Neural-network predictions for real and hypothetical materials (not first-principles results):

Calculations on Ni(111) on Re-ended ReB2(0001) (rhenium diboride structure) with ML-r2SCAN+rVV10 (remark: this method failed a lab check) yield a work of interfacial separation per unit area of 5.14 J/m².